Machine-learning estimates, not calculations

formula & functional & remark & work of separation [J/m²] \\
\hline
I4̄2d CuGaSe₂(110) deposited on F4̄3m YNiBi(110) & surrogate r2SCAN+rVV10 & - & 1.33 \\
I4/mmm HfH₂(112) deposited on Fm3̄m HfC(100) & surrogate r2SCAN+rVV10 & - & 2.95 \\
Cmc2₁ Ag₂GeS₃(100) deposited on C2/c Y₂GeO₅(101̄) & surrogate r2SCAN+rVV10 & - & 0.69 \\
I41md TaP(101) on R-3m RbErO2(0001) & surrogate r2SCAN+rVV10 & this method failed a lab check: work of separation & 0.61 \\
P2₁3 OsSi(100) deposited on Pm3̄m Ca₃BiN(100) & surrogate r2SCAN+rVV10 & - & 2.34 \\
I4/mmm TiH₂(101) deposited on P2₁/m HfTe₃(001) & surrogate r2SCAN+rVV10 & - & 0.83 \\
P6₄22 TaSi₂(0001) deposited on Fm3̄m Pd(111) & surrogate r2SCAN+rVV10 & - & 5.07 \\
P6̄2m TaN(101̄1) deposited on P6₃/mmc Mo₂GaC(101̄2) & surrogate r2SCAN+rVV10 & - & 3.1 \\
Pm3̄m VRh₃(100) deposited on P2₁/m HfSe₃(101) & surrogate r2SCAN+rVV10 & this method failed a lab check: work of separation & 3.05 \\
P4/mmm K₂PdCl₄(100) deposited on R3̄m KDyS₂(0001) & surrogate r2SCAN+rVV10 & - & 0.78 \\
Pm3̄m SrTiO₃(100) deposited on P6₃mc MgTe(112̄0) & surrogate r2SCAN+rVV10 & - & 0.81 \\
Cmcm YSi(010) deposited on F4̄3m NbRuSb(110) & surrogate r2SCAN+rVV10 & this method failed a lab check: work of separation & 2.33 \\
F4̄3m InAs(100) deposited on F4̄3m ZnTe(100) & surrogate r2SCAN+rVV10 & - & 2.24 \\
R3̄m SnSb₂Te₄(0001) deposited on R3̄m CaCN₂(011̄2) & surrogate r2SCAN+rVV10 & - & 0.31 \\
P4₂/mnm MoO₂(100) deposited on P4/mmm Ba₂Nb₅O₉(001) & surrogate r2SCAN+rVV10 & - & 1.88 \\
Al(001) on CaWO₄(112) (scheelite structure) & surrogate r2SCAN+rVV10 & this method failed a lab check: a work of adhesion's change between two substrates & 0.62 \\
P6/mmm ScB₂(0001) deposited on F4̄3m CdTe(111)B & surrogate r2SCAN+rVV10 & this method failed a lab check: work of separation & 2.22 \\
Fm3̄m Al(110) deposited on P4/mmm SrNb₄O₆(001) & surrogate r2SCAN+rVV10 & - & 1.52 \\
P3̄m1 TiSe₂(0001) deposited on I4/mcm Mo₅Si₃(101) & surrogate r2SCAN+rVV10 & - & 1.77 \\
R-3m TlErS2(0001) on Fm-3m LiF(100) & surrogate r2SCAN+rVV10 & - & 0.17 \\
Pm3̄m VTc(110) deposited on C2/m TiO(201̄) & surrogate r2SCAN+rVV10 & - & 3.54 \\
Pm3̄m ThTe(100) deposited on Pm3̄m YMg(110) & surrogate r2SCAN+rVV10 & - & 2.06 \\
P6₃mc Ru₇B₃(101̄0) deposited on P6̄m2 MoC(101̄0) & surrogate r2SCAN+rVV10 & - & 4.76 \\
Fm3̄m Ag(111) deposited on Pm3̄m LaPb₃(110) & surrogate r2SCAN+rVV10 & - & 1.45 \\